ML estimates for materials that may not exist (not simulated directly)

Within ML-r2SCAN meta-GGA, hexagonal Ca₆AlSn₂ (space group P6̄2m) is found to have a formation energy per atom of -0.49 eV/atom. monoclinic CsTiTe₂Cl (space group P2₁/m) was studied in ML-r2SCAN+rVV10, where its electron effective mass equals 1.41 m_0. Within ML-r2SCAN meta-GGA, Bi2PdPtN8 (space group Cmmm) is found to have a G-modulus of 34.5 GPa. Within ML-r2SCAN meta-GGA, hexagonal Ga(ClO₃)₃ (space group P6₃) (remark: without LO-TO splitting) is found to have an ω_max(Γ) of 1121 cm^-1. Within ML-r2SCAN+rVV10, the (10-3) surface of TlLaAs2S7 (space group P21/c) (from the bulk band edges) is found to have a VBM depth below vacuum of 5.99 eV. monoclinic RbNa₂CrO₄ (space group P2₁/m) was studied in ML-r2SCAN+U, where its formation energy per atom equals -1.98 eV/atom. Within ML-r2SCAN meta-GGA, the (111) surface of Ti7WCu8P12 (space group Pm) is found to have a surface energy per unit area of 1.13 J m-2. the Pt(111)/single-layer ZrS₃ contact was studied in ML-r2SCAN+rVV10, where its work of adhesion W_adh for rigid separation equals 1.41 J m-2. amorphous Al44Si44Sr12 oxynitride with 30% N was studied in ML-r2SCAN meta-GGA (remark: a learned potential made the glass), where its estimated gap with tail states equals 3.40 eV. Within ML-r2SCAN with hybrid band edges, the amorphous Sr₀.₂Be₀.₈O/4H-SiC interface (remark: a learned potential made the glass; this method failed a lab check) is found to have a CBO (Be₀.₈Sr₀.₂O₁ relative to 4H-SiC) of 1.18 eV. Within ML-r2SCAN+rVV10, a film of monoclinic NbSb₂(201̄) on tetragonal KInTe₂(100) (remark: this method failed a lab check) is found to have a work per unit area to separate the interface into two free surfaces of 0.40 J m-2. Within ML-r2SCAN+rVV10, monoclinic CaYAgS₃ (space group C2/m) (at 300 K) is found to have a κ_lat without phonon-isotope scattering of 1.45 W m-1 K-1. Within ML-r2SCAN with HSE06 band edges, a substitutional Cl impurity at the Se site in monoclinic Ge₃TeSe₂ (space group P2₁/m) (remark: further charges may be stable) is found to have a charge-state transition level (-/0) referenced to the VBM of 0.38 eV. cubic Mg₃VS₄ (space group Pm3̄m) was studied in ML-r2SCAN+rVV10, where its estimated Eg equals 1.80 eV. tetragonal Sr₄P₂O(001) (space group I4/mmm) (from the bulk band edges) was studied in ML-r2SCAN meta-GGA, where its VBM depth below vacuum equals 3.40 eV. bilayer Na₂Sn(OH)₆ was studied in ML-r2SCAN+rVV10 (remark: this method failed a lab check), where its energy per unit area required to separate the layers equals 0.434 J m-2. a film of hexagonal Ta₄AlC₃(0001) on orthorhombic Ta₃N₅(110) was studied in ML-r2SCAN+rVV10 (remark: this method failed a lab check), where its work per unit area to separate the interface into two free surfaces equals 3.09 J m-2. Interstitial S in tetragonal ordered BeTe₀.₇₅S₀.₂₅ (space group P4̄m2) (in the growth that favours it most) was studied in ML-r2SCAN with HSE06 band edges (remark: further charges may be stable), where its E_form (EF at midgap) equals 2.87 eV. monoclinic Li₄BaP₂ (space group Cm) was studied in ML-HSE06 hybrid DFT, where its estimated Eg equals 1.47 eV. The Mg_In–In_Mg double antisite in rhombohedral MgIn₄As₄Se (space group R3m) (charge: 0) was studied in ML-r2SCAN+rVV10, where its antisite pair formation energy (nearby sites) equals 0.55 eV. (C,Sm)Ox-inserted amorphous SiO₂/HfO₂ (inserted cations: 50% C, 50% Sm) was studied in ML-r2SCAN meta-GGA (remark: a learned potential made the glass; this method failed a lab check; the HfO2 is largely crystalline), where its ΔVT equals -0.479 V. Within ML-r2SCAN meta-GGA, triclinic Nb₄P₄N₁₁ (space group P1̄) is found to have a formation energy per atom of -0.81 eV/atom. tetragonal PuCl₄F (space group I4/m) was studied in ML-r2SCAN+rVV10, without spin-orbit coupling, over all directions, where its electron effective mass equals 13.1 m_0. orthorhombic La₃InS₆(110) (space group Imm2) was studied in ML-r2SCAN meta-GGA, where its VBM depth below vacuum equals 5.77 eV.